Compound  Space group  Theory  Result
FrYMnSe3  Cmcm  ML-r2SCAN+rVV10  hole effective mass m_h* 2.9 m₀
Ba2ZrSe2S2  P21  ML-r2SCAN+rVV10  hole effective mass m_h* 0.9 m₀
CsTmHgS3  Cmcm  ML-r2SCAN+rVV10  hole effective mass m_h* 1.0 m₀
La4Ga2O9  P21/c  ML-r2SCAN  hole effective mass m_h* 10 m₀
Ba2In4Ga2PbSe12  Pmm2  ML-r2SCAN+rVV10  hole effective mass m_h* 1.9 m₀
Ni5IF11  P1  ML-r2SCAN+U  hole effective mass m_h* 10 m₀
Li3CdZn2Ga3As3P3  Pmm2  ML-r2SCAN, without spin-orbit coupling, averaged at 300 K  mean hole effective mass m_h* 0.32 m₀
LaAuI2Cl  C2/m  ML-r2SCAN+rVV10  hole effective mass m_h* 1.6 m₀
Mg5Hg8Se4S9  Imm2  ML-r2SCAN+rVV10  hole effective mass m_h* 0.9 m₀
RbGeAs2S5  P-31m  ML-r2SCAN+rVV10  hole effective mass m_h* 1.6 m₀
Lu5Cu3O12  P1  ML-r2SCAN+U  hole effective mass m_h* 4 m₀
Fr2SbCl5  I4mm  ML-r2SCAN+rVV10  hole effective mass m_h* 2.8 m₀
Co(SCN)2  C2/m  ML-r2SCAN+rVV10  hole effective mass m_h* 2.2 m₀
Cs3K3Zr2U6Sn2O29  R3  ML-r2SCAN+U, without spin-orbit coupling, averaged at 300 K, over all directions  mean hole effective mass m_h* 6 m₀
FrLiCdS2  I-4m2  ML-r2SCAN+rVV10  hole effective mass m_h* 1.4 m₀
Mg2Mn2Ta2O9  C2/c  ML-r2SCAN+U  hole effective mass m_h* 9 m₀